| compound | theory | ΔG_seg (bulk → GB) [eV] |
|---|---|---|
| Cu host with Sn solute at T = 400 K | ML-DFT (r2SCAN) | -0.63 |
| P in Ti at 550 K | ML-DFT (r2SCAN) | -0.68 |